Estimates for ideal, clean interfaces

rhombohedral CaMgC2O6(10-11)/orthorhombic CrSBr(001)
functional: ML-predicted r²SCAN+rVV10
work of separation: 0.24 J/m²

cubic Ge(100)/tetragonal SnO(001)
functional: ML-predicted r²SCAN+rVV10
work of separation: 0.66 J/m²